A fitted model's guesses for possibly hypothetical materials.

ML-DD-RSH-CAM predicts that a Sc-on-Ba substitution in BaAuSF (No. 67) (remark: further charges may be stable) has a (+/0) defect level above the top of the valence band of 2.27 eV.
ML-DFT-HSE06 predicts that RbTl2InCl6 (R-3) has a high-frequency dielectric constant of 3.09.
ML-r²SCAN with hybrid band edges predicts that a-Dy₂Ca₂O₅/4H-SiC (remark: a learned potential made the glass; this method failed a lab check; 4f levels left out) has a conduction band offset (insulator relative to the semiconductor) of -0.44 eV.
ML-r²SCAN+rVV10 gives Sn(100) on Pd2Si(10−11) (Fe2P structure) (remark: this method failed a lab check) an interface separation energy of 1.79 J/m^2.
ML-DFT-HSE06 predicts that CeDyS3 (Pnma) has a high-frequency dielectric constant of 6.43.
ML-DFT-r2SCAN predicts that the Au₂Pb/β-Ga₂O₃(010) interface has an interface energy per unit area of 1.36 J/m^2.
ML-r²SCAN+rVV10 with HSE06 band edges gives the orthorhombic scandium(III) telluride (001)/tetragonal AgYTe₂(001) heterojunction a valence band offset (film relative to the substrate) of 0.44 eV.
ML-DFT-r2SCAN gives a-Si–Sr–Sc–O–N (28.3 at.% Si, 7 at.% Sr, 3.5 at.% Sc, 45.9 at.% O and 15.3 at.% N) (remark: a learned potential made the glass) an energy of formation per atom of -2.55 eV atom⁻¹.
ML-r²SCAN with HSE06 band edges predicts that a W-on-Ti substitution in ordered Zr₀.₇₅Ti₀.₂₅O₂ (No. 206) (remark: further charges may be stable) has a (+/0) defect level above the top of the valence band of 3.74 eV.
ML-r²SCAN+rVV10 gives LaSbSe (No. 62) an electron band mass of 0.261 m0.
ML-DFT-r2SCAN predicts that an amorphous SiO₂/HfO₂ stack with an oxide layer whose cations are 50% carbon and 50% dysprosium (remark: a learned potential made the glass; this method failed a lab check; the HfO2 is largely crystalline) has a ΔVt of -0.403 V.
ML-DFT-r2SCAN gives calcium lead oxide (Ca₂Pb₃O₈) (No. 186) a B0 of 94 GPa.
ML-r²SCAN+rVV10 with HSE06 band edges gives the tetragonal tantalum borate (100)/orthorhombic SrN₆(001) heterojunction a valence band offset (film relative to the substrate) of -0.91 eV.
an ML model of a dielectric-dependent hybrid + SOC predicts that the KTa₀.₅Nb₀.₅O₃/Ca₀.₅Pb₀.₅ZrO₃ interface, pseudomorphic on SrSnO₃(001) (remark: this method failed a lab check) has a conduction band offset (second layer relative to the first layer) of 2.04 eV.
an ML model of a dielectric-dependent hybrid + SOC gives the calcium hafnate/SrHf₀.₂₅Ge₀.₇₅O₃ interface, pseudomorphic on Y₀.₅Bi₀.₅ScO₃(001) (remark: this method failed a lab check) a valence band offset (first layer relative to the second layer) of -0.38 eV.
ML-DFT-r2SCAN predicts that intermetallic VRh₂Pt (No. 38) has an estimated electronic band gap of 0.00 eV.
ML-DFT-r2SCAN gives intermetallic La₂RhAu (No. 11) a shear modulus G of 17.7 GPa.
ML-DFT-r2SCAN predicts that Hf₇C₅Cl₄ (No. 164) has a room-temperature resistivity of 41.1 μΩ cm.
ML-r²SCAN+rVV10 with HSE06 band edges gives the tetragonal bismuth oxyselenide (112)/cubic boron phosphide (110) heterojunction, fit 3 a valence band offset (film relative to the substrate) of -0.52 eV.
an ML model of a dielectric-dependent hybrid + SOC gives the sodium niobate/Ca₀.₅Pb₀.₅SnO₃ interface, pseudomorphic on Ca₀.₅Pb₀.₅SnO₃(001) (remark: this method failed a lab check) a conduction band offset (second layer relative to the first layer) of 0.78 eV.
ML-DFT-r2SCAN predicts that intermetallic PdMg₇ (No. 187) has a room-temperature resistivity of 7.1 μΩ cm.
ML-DFT-r2SCAN gives gadolinium zinc oxide (Gd₂ZnO₄) (No. 12) (remark: without LO-TO splitting) a maximum zone-center phonon frequency (no LO-TO splitting) of 690 cm-1.
ML-r²SCAN+rVV10 gives a (213̄0) slab of ordered Ba₀.₇₅Sr₂.₂₅AsN (No. 187) (from the bulk band edges) an E_vac − E_VBM of 2.12 eV.
ML-DFT-r2SCAN gives CaYMn2In3Sn (Cm) a ΔEf of -0.39 eV atom⁻¹.